# A fitted model's guesses for real and hypothetical materials (not simulated directly)

Pb2(CO3)Br in P321, vacancy on the C sublattice, in the growth regime where the defect forms most readily
functional: ML-r2SCAN with HSE06 band edges
remark: further charges may be stable
formation energy ΔEf with the Fermi level at the center of the bandgap: 2.53 eV

C10H8Cl3N3OS in P-1
functional: ML-r2SCAN+rVV10
predicted energy gap: 2.94 eV